Machine-learning estimates, not calculations

## cubic O3Y2, pair made of substitutional copper on the yttrium site and substitutional zinc on the yttrium site
estimated DFT-HSE06 results
remark: shallow levels aren't counted
(2-/1-) defect level above the top of the valence band: 1.9 eV

## AlN, pair made of substitutional calcium on the aluminum site and substitutional tin on the aluminum site
estimated DFT-HSE06 results
binding energy of the complex (positive means attraction) for EF at midgap: 0.53 eV

## C in Fd-3m, interstitial Fe next to interstitial vanadium (V, which isn't a vacancy)
ML-predicted DFT-HSE06 results
remark: shallow levels aren't counted
(1-/0) defect level below the bottom of the conduction band: 0.46 eV

## zircon-type HfO4Si, pair made of substitutional aluminum on the hafnium site and substitutional lanthanum on the hafnium site
estimated DFT-HSE06 results
binding energy of the complex (positive means attraction) for Al_Hf⁰ + La_Hf⁰ ⇌ (Al_Hf–La_Hf)⁰: 1 eV